AgGe₂AsSe₃(010) [Cc], from the bulk band edges by ML-r2SCAN+rVV10 => IP 5.4 eV
Cr2Sb2O11 [R-3m] by ML-r2SCAN+U => hole effective mass 5 m0